Machine-learning estimates, not calculations

compound  symmetry  system  theory  remark  (5+/4+) defect level below the bottom of the conduction band [eV]
monoclinic HfO2  P21/c  Ni_i–Cu_i  estimated HSE06  shallow levels aren't counted  5.05